Surrogate-model predictions

| Formula | Theory | W_sep [J m⁻²] |
|---|---|---|
| orthorhombic Cu3Sn (100) grown on fcc Au (111) | surrogate r2SCAN+rVV10 | 2 |